Surrogate-model predictions

film of orthorhombic BaZnOS(110) on orthorhombic CrSBr(001); estimated r²SCAN+rVV10; work of separation: 0.35 J/m²
film of tetragonal Y2Ge2O7(001) on cubic CaTe(100); estimated r²SCAN+rVV10; work of separation: 0.77 J/m²
R-3m Bi2Te2S(0001) on R-3m Ba3V2O8(0001); estimated r²SCAN+rVV10; work of separation: 0.27 J/m²
film of hexagonal Nb4AlC3(0001) on orthorhombic YGe(001); estimated r²SCAN+rVV10; work of separation: 2.78 J/m²